Ni₃S₄O₁₀Cl₂ (C2/m, monoclinic), at 300 K | ML-r2SCAN+U | isotope-pure lattice thermal conductivity (LTC): 1.47 W/(m K)
Cu2GaAlO4 (R-3m), temperature: 300 | ML-r2SCAN | isotropic average of the lattice thermal conductivity tensor at room temperature without isotopic disorder (phonon Boltzmann equation, r2SCAN meta-GGA): 40 W/(m K)
Bi₃LaSe₆ (P2₁/m, monoclinic) | ML-r2SCAN+rVV10 | isotropic average of the lattice thermal conductivity tensor at room temperature without isotopic disorder (phonon Boltzmann equation, r2SCAN meta-GGA): 0.96 W/(m K)
V₂CuCaO₇ (P2/c, monoclinic) | ML-r2SCAN | isotropic average of the lattice thermal conductivity tensor at room temperature without isotopic disorder (phonon Boltzmann equation, r2SCAN meta-GGA): 2.22 W/(m K)
AgYMgTe₂S (Cmcm, orthorhombic), at 300 K | ML-r2SCAN+rVV10 | isotope-pure lattice thermal conductivity (LTC): 1.22 W/(m K)
PtSeS (R3m, rhombohedral), temperature: 300 | ML-r2SCAN | isotropic average of the lattice thermal conductivity tensor at room temperature without isotopic disorder (phonon Boltzmann equation, r2SCAN meta-GGA): 66 W/(m K)
TaCu₂AgSe₄ (P4̄2m, tetragonal), at 300 K | ML-r2SCAN | isotope-pure lattice thermal conductivity (LTC): 3.5 W/(m K)
InMnNaF₆ (P4₂nm, tetragonal), at 300 K | ML-r2SCAN+U | isotope-pure lattice thermal conductivity (LTC): 2.43 W/(m K)